Output of a DFT surrogate for known or invented materials (not simulated directly):

C2/c Cu6Sn5(001) on Pnma Pd3B(010) | ML-r2SCAN+rVV10 | contact potential 0.04 eV